A fitted model's guesses for real and hypothetical materials (not calculations)

compound & space group & system & functional & remark & result \\
\hline
Ga4As3P & P-43m & As vacancy, in the growth that favours it most & ML-r2SCAN with HSE06 band edges & further charges may be stable & midgap formation energy 2.8 eV \\
InP0.8125As0.1875/In0.4375Ga0.5625As0.75Sb0.25, (001) orientation, at the in-plane lattice constant of InP & - & - & ML-HSE06 + spin-orbit coupling & this method failed a lab check & E_v(InAs0.1875P0.8125) - E_v(In0.4375Ga0.5625As0.75Sb0.25) -0.6 eV \\
Na5MgSbSe2 & Imm2 & (0 0 1) slab & ML-r2SCAN+rVV10 & - & ionization energy 2.9 eV \\
NaTaO3/BaTi0.75Hf0.25O3, (001) orientation, at the in-plane lattice constant of KTaO3 & - & - & an ML model of a dielectric-dependent hybrid + spin-orbit coupling & this method failed a lab check & E_c(BaHf0.25Ti0.75O3) - E_c(NaTaO3) -0.5 eV \\
Ca4IrO6 & R-3c & - & ML-PBEsol+U & - & optical dielectric constant 6.1 \\
Zn2PtTi4 & P-1 & - & ML-r2SCAN meta-GGA & - & shear modulus of elasticity 58 GPa \\
Dy5Nb5Sb6Au & Im-3 & (100) surface & ML-r2SCAN meta-GGA & - & surface energy γ 1.2 J m-2 \\
Hf9Zr6FeH3N & Pm & (10-1) surface & ML-RPBE & - & H adsorption energy (RPBE) -1.0 eV \\
Mg0.6875Cd0.3125S/Ge0.71875Si0.28125, (110) orientation, at the in-plane lattice constant of GaAs & - & - & ML-HSE06 + spin-orbit coupling & this method failed a lab check & E_v(Cd0.3125Mg0.6875S) - E_v(Si0.28125Ge0.71875) -2.4 eV \\
amorphous Lu0.7Pt0.3O1.65/GaN interface & - & - & ML-r2SCAN with hybrid band edges & a learned potential made the glass; this method failed a lab check & conduction-edge offset (Lu0.7Pt0.3O1.65 relative to GaN) 1.0 eV \\
cubic TaC(100)/rhombohedral CaPtF6(01-12) stack & - & - & ML-r2SCAN+rVV10 & this method failed a lab check & interface separation energy 1.8 J m-2 \\
glassy Si0.8La0.2O0.33N1.046 & - & - & ML-r2SCAN+rVV10 & a learned potential made the glass & formation energy per atom -1.7 eV per atom \\